Estimated by a model fitted to DFT

We ran ML-predicted r2SCAN+rVV10 on P4/mmm MnAl(001) on P63/mmc NiSb(0001) and found that its work of separation is 3.6 J/m².
We ran ML-predicted r2SCAN+rVV10 on Fd-3m YIr2(110) on Pnma PbBr2(101) (remark: this method failed a lab check: work of separation) and found that its work of separation is 1.5 J/m².
When the interface between V(110) and BN(110) (zinc blende type) is calculated with ML-predicted r2SCAN+rVV10 (remark: this method failed its lab check), the work of separation is 3.5 J/m².
We ran ML-predicted r2SCAN+rVV10 on Pnma MoGe2(101) on R3m Sb2TeSe2(0001) (remark: this method failed a lab check: work of separation) and found that its work of separation is 0.8 J/m².
We ran ML-predicted r2SCAN+rVV10 on Hf$_{2}$S(0001) grown on Zr$_{3}$Al$_{3}$C$_{5}$(0001) and found that its work of separation is 4.3 J/m².
When PdSe$_{2}$(001) grown on tetragonal GeO$_{2}$(100) is calculated with ML-predicted r2SCAN+rVV10, the work of separation is 0.3 J/m².
When NdCd(110) grown on rhombohedral Al$_{2}$O$_{3}$(01$\bar{1}$2) is calculated with ML-predicted r2SCAN+rVV10 (remark: this method failed a lab check: work of separation), the work of separation is 1.4 J/m².
When NbAs(001) grown on Ta$_{4}$N$_{5}$(001) is calculated with ML-predicted r2SCAN+rVV10, the work of separation is 3.5 J/m².
We ran ML-predicted r2SCAN+rVV10 on CoGa(111) grown on Cr(110) and found that its work of separation is 4.5 J/m².
When Cr$_{2}$AlC(0001) grown on BaSe$_{3}$(100) is calculated with ML-predicted r2SCAN+rVV10 (remark: this method failed a lab check: work of separation), the work of separation is 3.4 J/m².
We ran ML-predicted r2SCAN+rVV10 on NbPd$_{3}$(112) grown on hexagonal MoS$_{2}$(0001) (remark: this method failed a lab check: work of separation) and found that its work of separation is 1.2 J/m².
When TaAs(103) grown on KLaTe$_{2}$(10$\bar{1}$4) is calculated with ML-predicted r2SCAN+rVV10 (remark: this method failed a lab check: work of separation), the work of separation is 0.5 J/m².
When HoRh(110) grown on Na(110) is calculated with ML-predicted r2SCAN+rVV10, the work of separation is 1.1 J/m².
We ran ML-predicted r2SCAN+rVV10 on Fm-3m NdSe(100) on P-6m2 MoC(10-10) and found that its work of separation is 2.5 J/m².
We ran ML-predicted r2SCAN+rVV10 on PdHg(101) grown on Ni$_{3}$Se$_{2}$(10$\bar{1}$1) and found that its work of separation is 1.2 J/m².
When SrCaSi(100) grown on Ca$_{4}$Sb$_{2}$O(001) is calculated with ML-predicted r2SCAN+rVV10, the work of separation is 0.9 J/m².